Machine-learning estimates, not calculations

| formula | functional | remark | work of separation [J/m²] |
|---|---|---|---|
| F-43m InSb(110) on P63/mmc TlInS2(0001) | ML-predicted r²SCAN+rVV10 | - | 0.23 |
| TbZn(100) (Pm$\bar{3}$m) with a WSi$_{2}$(001) (I4/mmm) overlayer | ML-predicted r²SCAN+rVV10 | - | 3.47 |
| Im-3m W(100) on P63/mmc RhTe(10-10) | ML-predicted r²SCAN+rVV10 | - | 3.55 |
| Pnma Ni2Si(100) on F-43m BAs(110) | ML-predicted r²SCAN+rVV10 | this method failed a lab check: work of separation | 2.22 |
| P-3m1 Sb2Te(0001) on P-6m2 TaN(11-20) | ML-predicted r²SCAN+rVV10 | - | 1.82 |
| Fm-3m Na2Te(110) on Immm Na2PtO2(011) | ML-predicted r²SCAN+rVV10 | - | 0.62 |
| ZrH$_{2}$(101) (I4/mmm) with a Nb$_{2}$B$_{3}$(111) (Cmcm) overlayer | ML-predicted r²SCAN+rVV10 | - | 2.67 |
| WSi$_{2}$(001) (I4/mmm) with a NbAu$_{2}$(10$\bar{1}$0) (P6/mmm) overlayer | ML-predicted r²SCAN+rVV10 | - | 4.41 |